Note: every value here is a machine-learned estimate of the named method's result; none was calculated or measured. Some random noise has been added.

In ML-estimated r2SCAN, the segregation energy (negative when the best interface site is more stable than a site inside the semiconductor) associated with amorphous SnO2 on Si(001) with a single Na interstitial at the interface (remark: an idealized interface; a learned potential made the glass) is -4.0 eV.
For the interface segregation energy (referenced to the dopant inside the semiconductor, negative if the best interface site attracts it) for the B_Si substitutional defect at the boundary between Si(001) and a film of amorphous Ho2Si2O7 (remark: an idealized interface; a learned potential made the glass), the ML-estimated r2SCAN value is about 0.3 eV.
The ML-estimated r2SCAN prediction for the bulk-to-interface transfer energy (dopant energy at the best interface site minus that in the semiconductor) of one Zn atom in an interstitial position in the interfacial region of Zr3Si2/Ge(110) (remark: an idealized interface) is -2.15 eV.
For the minimum segregation energy (interface minus semiconductor interior, at the most favourable site) of substitutional Bi on the Si site at the interface of Pt2Sn3 on Si(110) (remark: an idealized interface), ML-estimated r2SCAN yields -1.20 eV.
Property: segregation energy per dopant atom; system: B on a host lattice site at the interface of Sc2Pt on Si(001) (remark: an idealized interface); ML-estimated r2SCAN value: -1.2 eV.
Question: For Ti3Pd5 on Si(110) with F at an interstitial site at the interface (remark: an idealized interface), what is the energy of segregation (dopant at the optimal interface site minus dopant in the semiconductor) in ML-estimated r2SCAN? Answer: -0.8 eV.
According to ML-estimated r2SCAN, the energy of segregation (dopant at the optimal interface site minus dopant in the semiconductor) for an interface between Cr (bcc) and Si(001) containing As at a site normally held by Si (remark: an idealized interface) equals -0.39 eV.
Note that the ML-estimated r2SCAN interfacial segregation energy (energy at the preferred interface site, taking the semiconductor interior as zero) for the Zn_Si substitutional defect placed at the CuZn-on-Si(111) interface (remark: an idealized interface) is -1.5 eV.
If ML-estimated r2SCAN is used for an extra Pt atom between lattice sites at the Er/Si(001) interface (remark: an idealized interface), the resulting interface segregation energy (lowest-energy interface site minus semiconductor bulk site) is about -3.3 eV.
Question: For the Ag interstitial in the interfacial region of Zr/Si(111) (remark: an idealized interface), what is the best-site segregation energy in ML-estimated r2SCAN? Answer: -2.2 eV.
This section concerns Fe at an interstitial site located at the Ge(001)/amorphous La2O3 boundary (remark: an idealized interface; a learned potential made the glass), whose interfacial segregation energy (energy at the preferred interface site, taking the semiconductor interior as zero) in ML-estimated r2SCAN is -1.6 eV.
For an interstitial Na atom at the interface of SiGe(001) with an overlayer of Pd (remark: an idealized interface), the ML-estimated r2SCAN interfacial segregation energy (energy at the preferred interface site, taking the semiconductor interior as zero) is -2.05 eV.
